# Surrogate-model predictions for known or invented materials (not calculations)

compound	space group	theory	remark	result
monoclinic Ni3Mn3Te2O16	Cm	ML-r2SCAN+U	-	me* 2.9 m_e
orthorhombic Sr2CaP4	Fdd2	ML-r2SCAN and r2SCAN+rVV10	-	static εr 15.1
cubic VPdCuGa	F-43m	ML-r2SCAN	-	predicted bandgap energy 0.00 eV
K3Bi2InS6	P21	ML-r2SCAN+rVV10	without LO-TO splitting	highest optical phonon frequency at Γ 303 cm⁻¹
In0.1875Al0.5625Ga0.25Sb/Al0.1875Ga0.8125As0.6875P0.3125 interface on a (001) GaSb substrate	-	ML-HSE06 + SOC	this method failed a lab check	valence band offset of In0.1875Al0.5625Ga0.25Sb with respect to Al0.1875Ga0.8125As0.6875P0.3125 0.22 eV
Ge/Si0.875Ge0.125 interface on a (001) GaP substrate	-	ML-HSE06 + SOC	this method failed a lab check	valence band offset of Ge with respect to Si0.875Ge0.125 0.93 eV
trigonal Cd3SnHg3Se8	P3	ML-r2SCAN	-	ΔHf -0.48 eV per atom
triclinic SrGe2O4	P-1	ML-r2SCAN	-	electronic dielectric permittivity εel (r2SCAN meta-GGA) 3.63
triclinic Hg2FeGeO4	P1	ML-r2SCAN+U	-	hole eff. mass 1.11 m_e
ScRh contact to GaAs(100)	-	ML-r2SCAN	-	interfacial energy 0.57 J/m²
amorphous Sc36Si35Y29 oxynitride with 21% N	-	an ML model of a learned potential	-	mass per unit volume 3.92 g/cm^3
Ag(001) on ZnGa2O4(001) (spinel structure)	-	ML-r2SCAN+rVV10 with HSE06 band edges	-	n-type Schottky barrier height 1.02 eV
triclinic MgHg3As16	P-1	ML-HSEsol	-	electronic contribution to the dielectric constant 12.9
PtBi contact to InGaP2(001)	-	ML-r2SCAN	-	interfacial energy 0.52 J/m²
(110)-oriented cubic Sr2Bi2O5 surface	Pn-3	ML-r2SCAN+rVV10	-	E_surf 0.66 J/m²
(100)-oriented orthorhombic Cs3Sb4 surface	Cmcm	ML-r2SCAN	-	work function φ 2.40 eV